All values below are estimates from a machine-learned model of what the named method would give, not calculations or measurements. Some random noise has been added.

Next is an interstitial W atom at the boundary between Si(110) and a film of Ir (fcc) (remark: an idealized interface), where ML-predicted r2SCAN puts the best-site segregation energy (interface minus semiconductor interior) at -2.60 eV.
Evaluating the segregation energy (negative when the best interface site is more stable than a site inside the semiconductor) for the Zn_Si substitutional defect where PtIn2 meets Si(111) (remark: an idealized interface) with ML-predicted r2SCAN gives -2.2 eV.
Within the ML-predicted r2SCAN approximation, the interface segregation energy (referenced to the dopant inside the semiconductor, negative if the best interface site attracts it) for one Se atom in place of a host Si atom located at the Si(001)/amorphous Ga0.9Al0.1O1.5 boundary (remark: an idealized interface; a learned potential made the glass) takes the value -1.13 eV.
[ML-predicted r2SCAN] The interface segregation energy (lowest-energy interface site minus semiconductor bulk site) for In on a host lattice site at the interface between ScSi and Si(111) (remark: an idealized interface) is -1.4 eV.
Entry for one S atom in place of a host Si atom sitting between the Ir2Si film and the Si(111) surface (remark: an idealized interface): ML-predicted r2SCAN solute segregation energy (energy with the dopant at its preferred interface site less that with it in the semiconductor) = about -1.9 eV.
